formula, theory, remark, W_sep [J m-2]
bilayer PbBi2Se2S2, ML-r2SCAN+rVV10, this method failed a lab check, 0.286
bilayer of TaPd2Te3, ML-r2SCAN+rVV10, this method failed a lab check, 0.367
bilayer of CoNiSe4, ML-r2SCAN+rVV10, this method failed a lab check, 0.686
bilayer AgCTeO3F3, ML-r2SCAN+rVV10, this method failed a lab check, 0.280
bilayer of SnBi2S4, ML-r2SCAN+rVV10, this method failed a lab check, 0.280
bilayer of CdInCl4, ML-r2SCAN+rVV10, this method failed a lab check, 0.202
bilayer CaAs2Te7, ML-r2SCAN+rVV10, this method failed a lab check, 0.348
bilayer TiTe, ML-r2SCAN+rVV10, this method failed a lab check, 0.397